# Properties predicted by machine learning for materials that may not exist

[ML-hybrid DFT (HSE06)] Cs2CaO2 (Ibam): electronic permittivity = 3.21
[ML-hybrid DFT (HSE06)] Li3NdPo2Nb2O12 (R3): electronic permittivity = 4.93
[ML-HSE06, on the structure from r2SCAN] La₂AlN₃ (Pnma): electronic permittivity in HSE06 = 7.00
[ML-DFT (r2SCAN)] K₄Mg₂OSe₃ (P3₁12): electronic permittivity by r2SCAN = 3.46
[ML-DFT (r2SCAN)] C13H20O3 (P-1): electronic permittivity = 2.52
[ML-DFT (r2SCAN)] BaCdAlSi₂N₅ (P2₁): electronic permittivity by r2SCAN = 5.02
[ML-hybrid DFT (HSE06)] Sr₂CaO₃ (Fddd): electronic permittivity = 3.36
[ML-r2SCAN+U and HSE06] Mg₃Mn₂O₈ (Cmce): electronic permittivity = 3.91